Estimated by a model fitted to DFT

{"formula": "ZnO", "case": "complex of a sodium interstitial defect and a silicon atom occupying a zinc lattice site (Na(i)–Si(Zn))", "xc": "estimated HSE06", "association energy for Fermi energy at the conduction band edge (> 0 is attractive) [eV]": -1.04}